Estimates, from a fitted model

Columns: ML-estimated band gap [electronvolts]; ML-estimated volume per atom [Å³/atom]; ML-estimated compression modulus [GPa]; ML-estimated nanoindentation hardness [HV]
BaSe0.03S0.97O4 is 7.53 14.45 57 150
CsB(SnSe3)2 is 2.02 29.3 19 200
Li9S2.4Se0.6N is 3.09 13.33 45 290
Ba3As2Se8 is 1.59 29.7 30 170
Ba3Ru3S10 is 0.57 21.9 57 350
Ag2As4O11 is 2.82 11.53 120 512
SrRbPS4 is 3.89 26.9 23 150
BeSiSb2 is 1.17 24.0 66 646